Estimates, from a fitted model

# ML-estimated band-gap energy [eV]; ML-estimated volume per atom [Å³]; ML-estimated Debye θ [kelvin]; ML-estimated static dielectric constant
P63 Fe0.95Sc0.05I3O9: 2.17 14.7 273 12
CuRbSe: 1.63 27 218 9
Cl6K4Pb (R-3c, no. 167): 4.35 30 180 9
SnGe0.92Ti0.08Te3 (P-31m, no. 162): 0.22 31 154 33
CsPbI0.7Br2.3: 2.25 40 115 20
Na1.8K0.2Si2O5: 6.48 13.5 504 5.6
Mg0.24Be2.76Sb2: 0.74 18.1 337 21
LiEuSbSe4: 0.99 26 179 20
Ni4O21P2Se6: 4.06 12.6 393 7.8
CaSb2Sr2: 1.47 36 206 14
Rb2CsSmI6: 3.49 50 97.9 6.6
As4Pb7Se13: 0.85 27 153 78
Ir0.6365Rh0.0335Se2: 0.62 19.7 268 16
NiS0.85O0.15: 0.62 13.6 373 15
Li0.85Ag0.15Cu3TiSe4: 1.75 21 235 9
CaGeN2: 3.71 13.2 515 15
O3PrTb: 4.86 14.9 397 24
SiSSe: 2.61 26 187 5.8
Ba3.76Pb0.24WN4Cl2: 2.46 24 198 14
In0.5H1.5O3: 4.03 10.3 327 7.0
Mo0.97Nb0.03S2 (P6_3/mmc, no. 194): 1.82 17.7 309 12
Al3S2.09Se0.91: 2.53 21 318 10
Bi4Si2.4Ge0.6O12: 4.24 14.3 357 18
Fe4Mg3O24V6: 1.86 12.5 506 12
Li2In2SiO6: 4.64 11.2 481 10
Zn1.03Cd1.97P2: 0.93 21 247 24
Ag4In2Se7Zn2 (P2_1/c, no. 14): 1.45 25 186 10
Na2PdN0.1C1.9: 2.09 18.3 284 10
Fe2Bi2H2S7: 0.99 20 212 26
Eu2Gd4InS10Tl: 1.68 24 241 20
Pr2Ru1.88Ta0.12O7 (Fd-3m, no. 227): 0.32 12.6 458 20
LuTe2Tl: 0.98 33 153 22